Estimates from a network trained on simulations for possibly hypothetical materials (not calculations).

When the (11-20) surface of BeV2N4 (space group R-3) is calculated with ML-r²SCAN+rVV10, the ionisation energy is 6.17 eV.